Surrogate-model predictions

At the estimated r2SCAN+rVV10 level, I$\bar{4}$2m Cu$_2$CdSnTe$_4$ (001) with a Pa$\bar{3}$ MgSe$_2$ (100) overlayer shows an interfacial work of separation of 0.56 J m⁻².
At the estimated r2SCAN+rVV10 level, Pm$\bar{3}$n V$_3$Si (100) with an I4/mmm Pa (110) overlayer shows an interfacial work of separation of 3.88 J m⁻².